* ZrO2 with a Pb3Ni overlayer: ML-DFT-r2SCAN (remark: a learned potential made the glass; this method failed a lab check) effective work function 4.17 eV